{"formula": "Os(0001) on Na2O(111) (antifluorite structure)", "xc": "ML-r2SCAN+rVV10 with HSE06 band edges", "φ_Bn [eV]": 2.6}
{"formula": "melt-quenched amorphous Si23Al10.9La5.1O42.7N18.3", "xc": "an ML model of a learned potential", "density [g/cm^3]": 3.3}